Estimates for ideal, clean interfaces

1. P42/mnm MgF2(110) on Pmc21 InGaN2(010) [wurtzite (10-10)]: estimated r2SCAN+rVV10 work of separation per unit area 0.59 J/m^2
2. ZnSe2(100)/GdNbO4(110): estimated r2SCAN+rVV10 work of separation per unit area 0.44 J/m^2
3. HfW2(100)/Si3Ge(112) [diamond structure (110)]: estimated r2SCAN+rVV10 (remark: this method failed a lab check: work of separation) work of separation per unit area 4.59 J/m^2
4. tetragonal MoO2(101)/BaGeF6(01-12): estimated r2SCAN+rVV10 (remark: this method failed a lab check: work of separation) work of separation per unit area 1.05 J/m^2
5. Mo2GaC(10-12)/CaCrO4(100): estimated r2SCAN+rVV10 (remark: this method failed a lab check: work of separation) work of separation per unit area 1.45 J/m^2
6. Cmcm InBr(010) on I-42m Cu2CdSnTe4(001): estimated r2SCAN+rVV10 work of separation per unit area 0.4 J/m^2
7. Ta(110)/Ni3Si(100): estimated r2SCAN+rVV10 work of separation per unit area 5.73 J/m^2
8. PtTe(0001)/TiGe2(111): estimated r2SCAN+rVV10 work of separation per unit area 0.67 J/m^2
9. V5Si3(100)/LiO(10-12): estimated r2SCAN+rVV10 (remark: this method failed a lab check: work of separation) work of separation per unit area 6.44 J/m^2
10. Pm-3m TaIr3(111) on P63/mmc Ta2GaC(0001): estimated r2SCAN+rVV10 work of separation per unit area 5.97 J/m^2
11. NiSi(001)/GdTaO4(001): estimated r2SCAN+rVV10 (remark: this method failed a lab check: work of separation) work of separation per unit area 1.49 J/m^2
12. PdTe2(0001)/RuO2(110): estimated r2SCAN+rVV10 work of separation per unit area 0.89 J/m^2
13. KSmS2(0001)/hexagonal CdS(0001)A: estimated r2SCAN+rVV10 work of separation per unit area 0.39 J/m^2
14. Fe(100)/SrTiN2(001): estimated r2SCAN+rVV10 (remark: this method failed a lab check: work of separation) work of separation per unit area 0.74 J/m^2
15. Zr2Se(010)/Zr(10-10): estimated r2SCAN+rVV10 work of separation per unit area 3.01 J/m^2
16. Fm-3m YB12(111) on Fm-3m ZrB12(111): estimated r2SCAN+rVV10 work of separation per unit area 5.63 J/m^2